None of the values below was calculated or measured; each is a machine-learned estimate of what the named method would yield. Some random noise has been added.

Density functional theory with surrogate HSE06 puts the binding energy (energy released when two neutral defects form a neutral pair) for Fe at an interstitial site in the first coordination shell of a single Ni atom replacing Si in zircon, ZrSiO4 at about 5.80 eV.
For the relaxed adhesion energy (work per area to split the interface, minimized over which surface keeps the impurity) for Ru(0001) on anti-CdI2-type Ta2C(01-12) with 0.43 ML of O trapped beneath the film (remark: not checked against measurements), the surrogate r2SCAN value is 2.1 J/m2.
Note on Ir(001) on TiO2-ended BaTiO3(001) (cubic perovskite structure) with a sheet density of 1.1e15 S atoms per cm² trapped beneath the film (remark: not checked against measurements): relaxed separation work with surrogate r2SCAN is 0.1 J/m².
The surrogate HSE06 data give the binding energy (energy released when two neutral defects form a neutral pair) for one F atom in an interstitial position paired with the F_i defect at nearest-neighbour distance in SiGe as 1.13 eV.
Result for As at a site normally held by Si at the interface between Hf5Ga3 (relaxed from COD 1523286) and SiGe(110) (remark: an idealized interface), surrogate r2SCAN level, interfacial segregation energy (energy at the preferred interface site, taking the semiconductor interior as zero): about -1.4 eV.
The entry for an interstitial Cu atom with Ag at a site normally held by Mg as its nearest neighbour in rock-salt MgO records the surrogate HSE06 pair stabilization energy (energy saved by combining two neutral defects into a neutral complex) as about 5.9 eV.
Here the dopant segregation energy (positive if the dopant prefers the semiconductor interior to every interface site) for interstitial Cl at the Ge(001) face beneath a layer of ErGa3 (remark: an idealized interface) is given by surrogate r2SCAN as about -5.3 eV.
When silicon containing substitutional Al on the Si site and a substitutional N atom as nearest neighbours is treated with surrogate HSE06, the pair binding energy (neutral charge states, negative if unbound) is 2.2 eV.
